Formula, Space group, Theory, εs
YCsHP3O10, P1, ML-r2SCAN, 6.8